Surrogate-model predictions for possibly hypothetical materials.

non-crystalline Si0.57Ba0.37Al0.06Ox by ML-r2SCAN+rVV10 (remark: a learned potential made the glass) → density 3.80 g/cm³